Q: What does ML-r2SCAN+rVV10 with HSE06 band edges give for cubic TaIr$_{3}$ (110) on top of cubic Mg$_{2}$Ge (111) (remark: this method failed a lab check)?
A: The Schottky barrier to the conduction band is 0.09 eV.

Task: estimate the ML-r2SCAN+rVV10 with HSE06 band edges result for fcc Pt (100) on top of tetragonal BaSrTi$_{2}$O$_{6}$ (110) [perovskite (100)] (remark: this method failed a lab check).
Answer: Schottky barrier to the conduction band 0.64 eV

Task: estimate the ML-r2SCAN+rVV10 with HSE06 band edges result for hexagonal LaGa$_{2}$ (0001) on top of rhombohedral BaTiO$_{3}$ (11$\bar{2}$0) (remark: this method failed a lab check).
Answer: Schottky barrier to the conduction band 0.19 eV

Task: estimate the ML-r2SCAN+rVV10 with HSE06 band edges result for rutile RuO$_{2}$ (100) on top of orthorhombic AlInN$_{2}$ (100) [wurtzite (11-20)] (remark: this method failed a lab check).
Answer: Schottky barrier to the conduction band 1.19 eV

Q: What does ML-r2SCAN+rVV10 with HSE06 band edges give for tetragonal ZrSiSe (001) on top of rhombohedral CuAlO$_{2}$ (01$\bar{1}$2) (remark: this method failed a lab check)?
A: The Schottky barrier to the conduction band is 2.27 eV.

Q: What does ML-r2SCAN+rVV10 with HSE06 band edges give for monoclinic TaSb$_{2}$ (10$\bar{1}$) on top of cubic GeTe (111) (remark: this method failed a lab check)?
A: The Schottky barrier to the conduction band is 0.54 eV.

Task: estimate the ML-r2SCAN+rVV10 with HSE06 band edges result for tetragonal FePt (001) on top of rhombohedral RbLaO$_{2}$ (10$\bar{1}$4) (remark: this method failed a lab check).
Answer: Schottky barrier to the conduction band 1.46 eV

Q: What does ML-r2SCAN+rVV10 with HSE06 band edges give for Pm-3m ZrIr3(100) on P-3m1 Hf2N2S(0001) (remark: this method failed a lab check)?
A: The Schottky barrier to the conduction band is 0.23 eV.

Q: What does ML-r2SCAN+rVV10 with HSE06 band edges give for TaN (11$\bar{2}$0) (P$\bar{6}$2m) on top of Ruddlesden-Popper Ba$_{2}$ZrS$_{4}$ (001) (remark: this method failed a lab check)?
A: The Schottky barrier to the conduction band is 0.37 eV.

Q: What does ML-r2SCAN+rVV10 with HSE06 band edges give for C2/m CoGe(100) on P-3m1 CaCd2As2(0001) (remark: this method failed a lab check)?
A: The Schottky barrier to the conduction band is 0.62 eV.

Q: What does ML-r2SCAN+rVV10 with HSE06 band edges give for I4/mcm TiSb2(110) on F-43m CdSe(110) (remark: this method failed a lab check)?
A: The Schottky barrier to the conduction band is -0.18 eV.

Task: estimate the ML-r2SCAN+rVV10 with HSE06 band edges result for Pbcn W2C(010) on P2/c YTaO4(010) (remark: this method failed a lab check).
Answer: Schottky barrier to the conduction band 1.12 eV